Rh3Al4 (R-3m), neutral Al vacancy, Al-rich; ML-DFT (r2SCAN); E_form: 2.7 eV
Al8Cu7AuS16 (I-42d); ML-r2SCAN+rVV10; isotropic average of the lattice thermal conductivity tensor at 300 K without isotopic disorder (phonon Boltzmann equation, r2SCAN meta-GGA): 1.1 W/m·K